Calculated results with some random noise added

| crystal | space group | case | functional | remark | result |
|---|---|---|---|---|---|
| monoclinic ZrO2 | P21/c | C on O's site next to interstitial F | approximate HSE06 | C_O–F_i(0) can rearrange into a lower defect; the host may rearrange around C_O–F_i(0); C_O–F_i(-1) can rearrange into a lower defect; the host may rearrange around C_O–F_i(-1); C_O–F_i can rearrange into a lower defect | transition level above valence band (0/-1) 3.33 eV |
| 4H-SiC | - | (P_C + N_C) complex | approximate HSE06 | - | binding energy (positive if they attract) (between neutral defects) 0.76 eV |
| diamond (C) | - | (P_C + P_C) complex | approximate HSE06 | - | binding energy (positive if they attract) (Fermi level at mid-gap) -2.13 eV |
| wurtzite AlN | P6_3mc | (C_N + C_N) complex | approximate HSE06 | - | binding energy (positive if they attract) (C_N(-1) + C_N(-1) → C_N–C_N(-2)) -0.76 eV |
| HfZrO4 | Pc | Ta on Hf's site next to Y on Zr's site, an ordered alloy | approximate HSE06 | some electrons of Ta_Hf–Y_Zr(-4) may be the host's own; some electrons of Ta_Hf(-3) may be the host's own | binding energy (positive if they attract) (Ta_Hf(-3) + Y_Zr(-1) → Ta_Hf–Y_Zr(-4)) -0.16 eV |
| m-HfO2 | - | (Ba_Hf + Ba_Hf) complex | approximate HSE06 | a lower state of Ba_Hf–Ba_Hf(+1) may be missing | transition level above valence band (+1/0) 1.14 eV |
| diamond cubic Si | - | (Vac_Si + Al_Si) complex | approximate HSE06 | - | binding energy (positive if they attract) (Al_Si(-1) + v_Si(+2) → Al_Si–v_Si(+1)) 1.59 eV |
| wurtzite ZnO | - | (Vac_O + Vac_O) complex | approximate HSE06 | - | binding energy (positive if they attract) (Fermi level at the conduction band's bottom) -0.13 eV |